Estimates, from a fitted model

# ML-estimated elastic stiffness constant C44 [GPa]
Ga₄LuPdSi₂ = 49.1
K2GaCl5 [P4/mmm] = 5.7
Ge₁₃Na [Fm3̄c] = 29.0
NiAs₀.₉₅Sb₀.₀₅ = 55
Co₂SbTb = 57
CuNi₂Pt = 104
N₂Zn = 31.0
Nb2CdPb3O9 = 48.1